TaV3BN2 in I4/mmm, B_Ta + Ta_B antisite pair, charge: 0 | ML-r²SCAN | antisite pair formation energy (nearby sites) 7.87 eV
Ba2Pd6B3 in P-3 | ML-r²SCAN | predicted band gap 0.00 eV